Estimates for ideal, clean interfaces

Formula  Theory  Ideal work of separation (W$_{sep}$) [J m-2]
Cmce Ga(111) on C2/m Ni3Sn4(20-1)  surrogate r²SCAN+rVV10  2.07